Estimates, from a fitted model

For each compound: ML-estimated band-gap energy [electronvolts]; ML-estimated energy of formation [eV/at.]; ML-estimated melting point [K]
Sr2NiSO6 = 4.07, -2.4, 1650
Zn0.12Cu0.88O (P63mc) = 1.67, -0.9, 1371
La₁.₇Eu₀.₃MnNiO₆ = 1.42, -2.8, 1871
Ca1 Co2 S4 = 0.81, -0.9, 1352
CuIn₀.₇Al₀.₃Se₂ = 1.34, -0.60, 1267
SmTm₂.₉₄Ho₀.₀₆S₆ = 2.16, -2.3, 1869
F₀.₉₁Au₀.₀₉ = 3.20, -0.48, 213
Ge1 In1 S11 Sb3 Sr3 = 2.05, -1.0, 1074
AlAs₀.₆₂P₀.₃₈ = 2.14, -0.70, 2091
Ba3 Lu2 O12 Si3 = 6.32, -3.5, 2129
Sr₃Al₀.₇₅Bi₀.₂₅P₃O₁₂ = 5.05, -3.1, 1564
Pr1 Rb1 S3 Zn1 = 3.13, -1.7, 1403
Gd₀.₁Nd₀.₉RuO₄ = 0.68, -2.3, 1682
Na4SrSeO6 = 3.76, -2.0, 1254
Gd3Sc1.95In0.05Ga3O12 = 5.09, -3.3, 2136
Be₃As₀.₈N₁.₂ = 1.75, -0.77, 1870
Ca2 Nb1 Nd1 O6 = 3.94, -3.4, 2417
iron(III) oxybromide = 2.30, -1.3, 1016
In₁.₈₇Zn₀.₁₃O₃ = 3.61, -1.9, 1957
AuYbS4 = 1.37, -0.9, 1158
V₀.₀₆AgCd₃P₀.₉₄S₆ = 2.39, -0.55, 1154
Ge1 Nd1 Rb1 S4 = 3.21, -1.5, 1290
BaP0.1S4Sb1.9 = 2.06, -0.9, 974
Ca1 Ge1 O1 S2 = 3.82, -1.7, 1252
Ag1 In1 Ni4 Se6 = 0.75, -0.37, 1114
Ca2SmTaO6 = 4.52, -3.5, 2549
Cs₂Sn₂Br₂.₉H₀.₁Cl₃ = 2.27, -1.5, 586
Cl3 Dy3 Mo1 O6 = 3.09, -3.0, 1586
SiAg2HgSe3S = 1.74, -0.35, 1009
Sb(BrO3)3 = 3.91, -0.22, 520
Ho1 Ni1 Se3 = 0.37, -1.2, 1405
Br6 Co4 S1 = 2.81, -0.66, 734